Machine-learning estimates, not calculations

When MoS2 (0001) [P63/mmc] covered by YZn (111) [Pm-3m] is calculated with ML-predicted r²SCAN+rVV10 (remark: this method failed a lab check: work of separation), the work of separation W_sep is 1.43 J/m².

We ran ML-predicted r²SCAN+rVV10 on Fm-3m Pt(110) on R-3m RbLuSe2(11-20) (remark: this method failed a lab check: work of separation) and found that its work of separation W_sep is 1.73 J/m².

We ran ML-predicted r²SCAN+rVV10 on CuInS2 (101) [I-42d] covered by Co2Al9 (101) [P21/c] (remark: this method failed a lab check: work of separation) and found that its work of separation W_sep is 1.7 J/m².

When CeO2 (111) [Fm-3m] covered by V3Sb (111) [Pm-3n] is calculated with ML-predicted r²SCAN+rVV10 (remark: this method failed a lab check: work of separation), the work of separation W_sep is 3.39 J/m².

We ran ML-predicted r²SCAN+rVV10 on Fm-3m Ir2P(111) on R-3m GeSb2Te4(0001) (remark: this method failed a lab check: work of separation) and found that its work of separation W_sep is 1.21 J/m².

We ran ML-predicted r²SCAN+rVV10 on Pm-3m Ti3AlC(111) on P4/mmm FeNi(001) and found that its work of separation W_sep is 4.65 J/m².

We ran ML-predicted r²SCAN+rVV10 on BaZrO3 (110) [Pm-3m] covered by Mo2C (101) [Pbcn] (remark: this method failed a lab check: work of separation) and found that its work of separation W_sep is 1.84 J/m².

We ran ML-predicted r²SCAN+rVV10 on Tl(0001) on Si2N2O(010) (sinoite structure) (remark: this method failed its lab check) and found that its work of separation W_sep is 0.76 J/m².

We ran ML-predicted r²SCAN+rVV10 on Cu (111) [Fm-3m] covered by Ni3Si (110) [Pm-3m] and found that its work of separation W_sep is 3.64 J/m².

When TiRu (111) [Pm-3m] covered by MnIr (110) [P4/mmm] is calculated with ML-predicted r²SCAN+rVV10, the work of separation W_sep is 4.56 J/m².

When GdTaO4 (001) [P2/c] covered by Cr5B3 (101) [I4/mcm] is calculated with ML-predicted r²SCAN+rVV10 (remark: this method failed a lab check: work of separation), the work of separation W_sep is 2.27 J/m².

We ran ML-predicted r²SCAN+rVV10 on Pnma Cr3C2(001) on Fm-3m LiI(110) (remark: this method failed a lab check: work of separation) and found that its work of separation W_sep is 0.79 J/m².

When BaHfN2 (001) [P4/nmm] covered by Ag3PO4 (110) [P-43n] is calculated with ML-predicted r²SCAN+rVV10, the work of separation W_sep is 1.54 J/m².

We ran ML-predicted r²SCAN+rVV10 on CoSi2 (110) [Fm-3m] covered by HfIr3 (100) [Pm-3m] and found that its work of separation W_sep is 5.09 J/m².

When GaAs (110) [F-43m] covered by TbZn (100) [Pm-3m] is calculated with ML-predicted r²SCAN+rVV10 (remark: this method failed a lab check: work of separation), the work of separation W_sep is 2.24 J/m².

When F-43m GaSb(110) on R-3m NaScO2(10-14) is calculated with ML-predicted r²SCAN+rVV10, the work of separation W_sep is 0.29 J/m².

When VP (10-10) [P63/mmc] covered by ZrS (001) [P4/nmm] is calculated with ML-predicted r²SCAN+rVV10, the work of separation W_sep is 0.69 J/m².

When P63/mmc Mg(0001) on Pnma LaFeO3(100) is calculated with ML-predicted r²SCAN+rVV10 (remark: this method failed a lab check: work of separation), the work of separation W_sep is 1.27 J/m².

We ran ML-predicted r²SCAN+rVV10 on R-3c AlF3(0001) on P-3m1 CaMg2Sb2(0001) and found that its work of separation W_sep is 1.2 J/m².

When CrO2 (110) [P42/mnm] covered by NiSi (111) [Pnma] is calculated with ML-predicted r²SCAN+rVV10, the work of separation W_sep is 2.25 J/m².

When Ti2O (0001) [P-3m1] covered by CoSi2 (111) [Fm-3m] is calculated with ML-predicted r²SCAN+rVV10, the work of separation W_sep is 4.46 J/m².

When Pd5B2 (201) [C2/c] covered by InTe (111) [Fm-3m] is calculated with ML-predicted r²SCAN+rVV10, the work of separation W_sep is 2.19 J/m².

We ran ML-predicted r²SCAN+rVV10 on Si3Ge (112) [P-4m2] [diamond structure (110)] covered by K2O (110) [Fm-3m] and found that its work of separation W_sep is 1.75 J/m².

When Pnnm PtGe2(110) on Pnma ThSe2(101) is calculated with ML-predicted r²SCAN+rVV10 (remark: this method failed a lab check: work of separation), the work of separation W_sep is 0.58 J/m².